antifluorite sodium telluride / ML-r²SCAN+rVV10 / predicted minimum direct band gap 2.66 eV
orthorhombic Cs4Rb6Sn5O15 in Cmcm, orthorhombic / ML-r2SCAN / predicted minimum direct band gap 2.92 eV